MgIn2Se4 (magnesium indium selenide) (C222_1, No. 20) | ML-r2SCAN and r2SCAN+rVV10 | optical permittivity ε_opt 6.04
amorphous C93Sr4N3 at 2.846 g/cm³ | ML-r2SCAN+rVV10 (remark: a learned potential made the glass) | per-atom formation energy 0.51 eV per atom
AlZn2AgTe4 (I-42m, No. 121), zinc-on-aluminum antisite (Zn_Al) | ML-r2SCAN+rVV10 with HSE06 band edges (remark: further charges may be stable) | (0/-1) level relative to the valence band maximum 0.06 eV
Pd3C (P6_322, No. 182) | ML-DFT-PBEsol | room-temperature resistivity 17.3 micro-ohm cm